Task: estimate the ML-HSE06 + SOC result for the In₀.₉₃₇₅Ga₀.₀₆₂₅As₀.₀₆₂₅P₀.₉₃₇₅–In₀.₅Al₀.₅As₀.₈₇₅Sb₀.₁₂₅ heterointerface, coherently strained to (001)-oriented InP (remark: this method failed a lab check).
Answer: CBM of the second layer relative to the first layer 0.24 eV

Q: What does ML-HSE06 + SOC give for the InGaAs (12.5% In)–InP heterointerface, coherently strained to (001)-oriented GaAs (remark: this method failed a lab check)?
A: The CBM of the second layer relative to the first layer is 0.00 eV.

Task: estimate the ML-HSE06 + SOC result for the ZnCdTe (18.75% Zn)–In₀.₁₈₇₅Al₀.₃₁₂₅Ga₀.₅As heterointerface, coherently strained to (110)-oriented GaP (remark: this method failed a lab check).
Answer: CBM of the second layer relative to the first layer 0.52 eV

Q: What does ML-HSE06 + SOC give for the In₀.₃₇₅Ga₀.₆₂₅As₀.₄₃₇₅Sb₀.₅₆₂₅–InAs heterointerface, coherently strained to (110)-oriented InAs (remark: this method failed a lab check)?
A: The CBM of the second layer relative to the first layer is -0.41 eV.

Task: estimate the ML-HSE06 + SOC result for the InAlAs (87.5% In)–InAsP (56.25% P) heterointerface, coherently strained to (110)-oriented GaSb (remark: this method failed a lab check).
Answer: CBM of the second layer relative to the first layer 0.03 eV

Q: What does ML-HSE06 + SOC give for the Al₀.₆₈₇₅Ga₀.₃₁₂₅P₀.₃₇₅Sb₀.₆₂₅–In₀.₂₅Al₀.₇₅As₀.₂₅Sb₀.₇₅ heterointerface, coherently strained to (110)-oriented InP (remark: this method failed a lab check)?
A: The CBM of the second layer relative to the first layer is -0.09 eV.

Q: What does ML-HSE06 + SOC give for the InAs–In₀.₅Al₀.₅As₀.₅Sb₀.₅ heterointerface, coherently strained to (001)-oriented In₀.₁₂₅Al₀.₈₇₅Sb (remark: this method failed a lab check)?
A: The CBM of the second layer relative to the first layer is 0.87 eV.

Task: estimate the ML-HSE06 + SOC result for InAs0.0625P0.9375/In0.1875Al0.8125As0.75Sb0.25 on InAs0.6875P0.3125(110) (remark: this method failed a lab check).
Answer: CBM of the second layer relative to the first layer 0.69 eV

Task: estimate the ML-HSE06 + SOC result for Al0.875Ga0.125As/In0.1875Al0.375Ga0.4375P on GaAs(001) (remark: this method failed a lab check).
Answer: CBM of the second layer relative to the first layer -0.12 eV

Q: What does ML-HSE06 + SOC give for the GaAs–Al₀.₈₇₅Ga₀.₁₂₅As₀.₈₇₅Sb₀.₁₂₅ heterointerface, coherently strained to (001)-oriented Al₀.₆₂₅Ga₀.₃₇₅As (remark: this method failed a lab check)?
A: The CBM of the second layer relative to the first layer is 0.13 eV.

Task: estimate the ML-HSE06 + SOC result for the InAlAs (56.25% In)–GaAsSb (25% Sb) heterointerface, coherently strained to (001)-oriented In₀.₄₃₇₅Ga₀.₅₆₂₅As (remark: this method failed a lab check).
Answer: CBM of the second layer relative to the first layer -0.13 eV

Q: What does ML-HSE06 + SOC give for the Hg₀.₃₇₅Zn₀.₆₂₅S₀.₁₂₅Te₀.₈₇₅–AlAsSb (56.25% Sb) heterointerface, coherently strained to (110)-oriented GaSb (remark: this method failed a lab check)?
A: The CBM of the second layer relative to the first layer is 0.55 eV.

Task: estimate the ML-HSE06 + SOC result for the AlGaSb (12.5% Al)–InGaAs (31.25% In) heterointerface, coherently strained to (001)-oriented InP (remark: this method failed a lab check).
Answer: CBM of the second layer relative to the first layer -0.85 eV

Q: What does ML-HSE06 + SOC give for the In₀.₁₂₅Al₀.₈₇₅As₀.₀₆₂₅P₀.₉₃₇₅–In₀.₅₆₂₅Al₀.₁₈₇₅Ga₀.₂₅As heterointerface, coherently strained to (001)-oriented GaAs (remark: this method failed a lab check)?
A: The CBM of the second layer relative to the first layer is -0.08 eV.

Q: What does ML-HSE06 + SOC give for the GaAsSb (18.75% Sb)–InGaSb (6.25% In) heterointerface, coherently strained to (001)-oriented GaP (remark: this method failed a lab check)?
A: The CBM of the second layer relative to the first layer is -0.22 eV.

Q: What does ML-HSE06 + SOC give for In0.5625Ga0.4375P/AlAs0.6875P0.3125 on GaAs(001) (remark: this method failed a lab check)?
A: The CBM of the second layer relative to the first layer is -0.13 eV.

Task: estimate the ML-HSE06 + SOC result for InAs0.625P0.1875Sb0.1875/Al0.125Ga0.875Sb on GaSb(110) (remark: this method failed a lab check).
Answer: CBM of the second layer relative to the first layer 0.89 eV

Q: What does ML-HSE06 + SOC give for the InAs–AlAsP (68.75% P) heterointerface, coherently strained to (001)-oriented GaAs (remark: this method failed a lab check)?
A: The CBM of the second layer relative to the first layer is 0.46 eV.

Task: estimate the ML-HSE06 + SOC result for Al0.3125Ga0.6875Sb/CdS0.625Te0.375 on GaSb(110) (remark: this method failed a lab check).
Answer: CBM of the second layer relative to the first layer -0.82 eV

Q: What does ML-HSE06 + SOC give for AlAs0.125Sb0.875/In0.3125Ga0.6875As0.5P0.5 on InP(001) (remark: this method failed a lab check)?
A: The CBM of the second layer relative to the first layer is -0.58 eV.

Q: What does ML-HSE06 + SOC give for the In₀.₉₃₇₅Al₀.₀₆₂₅As₀.₆₈₇₅Sb₀.₃₁₂₅–AlGaSb (12.5% Al) heterointerface, coherently strained to (001)-oriented InAs (remark: this method failed a lab check)?
A: The CBM of the second layer relative to the first layer is 0.81 eV.

Q: What does ML-HSE06 + SOC give for Si0.96875Sn0.03125/Al0.0625Ga0.9375As0.375P0.625 on Si(110) (remark: this method failed a lab check)?
A: The CBM of the second layer relative to the first layer is 0.49 eV.

Task: estimate the ML-HSE06 + SOC result for the In₀.₆₈₇₅Ga₀.₃₁₂₅As₀.₈₁₂₅P₀.₁₈₇₅–AlAsSb (25% Sb) heterointerface, coherently strained to (001)-oriented In₀.₄₃₇₅Al₀.₅₆₂₅As (remark: this method failed a lab check).
Answer: CBM of the second layer relative to the first layer 0.73 eV

Task: estimate the ML-HSE06 + SOC result for the HgZnS (31.25% Hg)–Ge heterointerface, coherently strained to (110)-oriented GaAs (remark: this method failed a lab check).
Answer: CBM of the second layer relative to the first layer 0.41 eV

Task: estimate the ML-HSE06 + SOC result for GaAs0.1875Sb0.8125/Hg0.5625Cd0.4375S0.75Te0.25 on GaSb(001) (remark: this method failed a lab check).
Answer: CBM of the second layer relative to the first layer -0.70 eV

Q: What does ML-HSE06 + SOC give for the InGaP (62.5% In)–ZnMgS (18.75% Zn) heterointerface, coherently strained to (110)-oriented In₀.₂₅Ga₀.₇₅As (remark: this method failed a lab check)?
A: The CBM of the second layer relative to the first layer is 0.50 eV.

Task: estimate the ML-HSE06 + SOC result for the In₀.₆₈₇₅Ga₀.₃₁₂₅As₀.₇₅P₀.₂₅–Hg₀.₃₇₅Cd₀.₆₂₅S₀.₈₇₅Te₀.₁₂₅ heterointerface, coherently strained to (001)-oriented InP (remark: this method failed a lab check).
Answer: CBM of the second layer relative to the first layer -0.28 eV

Q: What does ML-HSE06 + SOC give for In0.25Al0.75N/Mg0.375Zn0.625O on GaN(10−10) (remark: this method failed a lab check)?
A: The CBM of the second layer relative to the first layer is 0.06 eV.

Q: What does ML-HSE06 + SOC give for the InAlN (12.5% In)–AlGaN (6.25% Al) heterointerface, coherently strained to (0001)-oriented Al₀.₁₈₇₅Ga₀.₈₁₂₅N (remark: this method failed a lab check)?
A: The CBM of the second layer relative to the first layer is -0.56 eV.

Task: estimate the ML-HSE06 + SOC result for the CdS–In₀.₃₁₂₅Al₀.₆₈₇₅As₀.₈₇₅P₀.₁₂₅ heterointerface, coherently strained to (001)-oriented InP (remark: this method failed a lab check).
Answer: CBM of the second layer relative to the first layer 0.86 eV

Task: estimate the ML-HSE06 + SOC result for the SiGe (78.125% Ge)–Si heterointerface, coherently strained to (001)-oriented Si₀.₄₀₆₂₅Ge₀.₅₉₃₇₅ (remark: this method failed a lab check).
Answer: CBM of the second layer relative to the first layer -0.67 eV

Q: What does ML-HSE06 + SOC give for Hg0.1875Mg0.8125Se0.1875Te0.8125/In0.875Al0.125Sb on CdTe(110) (remark: this method failed a lab check)?
A: The CBM of the second layer relative to the first layer is -0.47 eV.